Q: What does ML-r²SCAN shifted to the HSE06 gap give for triclinic Zr5Ta5Al2Ga3O30 (P1, triclinic)?
A: The Δn at 589 nm is 0.07.

Q: What does ML-r²SCAN shifted to the HSE06 gap give for rhombohedral CdAl2GeO6 (R3, rhombohedral)?
A: The photon energy hν at the 10 per micron onset of direct absorption is 5.7 eV.

Q: What does ML-DFT-r2SCAN give for monoclinic WNi4Rh (C2/m, monoclinic)?
A: The ρλ product along the best axis is 10 ×10⁻¹⁶ Ω m².

Task: estimate the ML-r²SCAN+rVV10 result for the (001) surface of K2PmReI3F6 (P21/m).
Answer: position of filled surface states above the valence band edge 0.23 eV

Q: What does ML-DFT-r2SCAN give for HfRhPdNi (Pmmm)?
A: The imaginary part of the interband dielectric function at 1.5 eV is 16.

Task: estimate the ML-r²SCAN+rVV10 shifted to the HSE06 gap result for monoclinic FrNaLiVS4 (Cm, monoclinic).
Answer: Δn at 589 nm 0.09

Q: What does ML-DFT-r2SCAN give for SrMg2O3 (Immm) (at 300 K)?
A: The heat-carrier mean free path (median) is 16 nm.

Q: What does ML-DFT-r2SCAN give for PrAu2Si2 (I4/mmm)?
A: The Poisson ratio is 0.30.

Task: estimate the ML-DFT-r2SCAN result for tetragonal Ca3MgAu4 (P4/mmm, tetragonal).
Answer: minimum Drude plasma frequency over polarization directions 5.9 eV

Task: estimate the ML-DFT-r2SCAN result for orthorhombic Ti3Ru3Rh5 (Cmmm, orthorhombic).
Answer: imaginary part of the interband dielectric function at 0.75 eV 62

Task: estimate the ML-r²SCAN+U result for monoclinic Zn2Fe3TiO8 (C2/m, monoclinic).
Answer: highest spin moment in any atom-centred sphere 4.0 μB

Q: What does ML-DFT-r2SCAN give for cubic NpPt3 (Pm-3m, cubic)?
A: The resistivity–mean free path product (ρλ) is 18 ×10⁻¹⁶ Ω m².

Q: What does ML-r²SCAN shifted to the HSE06 gap give for SmZnTeS (Pbca)?
A: The long-wavelength birefringence is 0.21.

Q: What does ML-r²SCAN+rVV10 and r²SCAN give for rhombohedral MgIn4P4S (R3m, rhombohedral)?
A: The ΣI_IR is 3995 km/mol.

Q: What does ML-DFT-r2SCAN give for Pt2TiAl (Pmmn)?
A: The TD is 236 K.

Task: estimate the ML-r²SCAN+rVV10 result for Al(001) on W-ended WC(0001) (tungsten carbide structure).
Answer: vertical distance across the interface 2.2 Å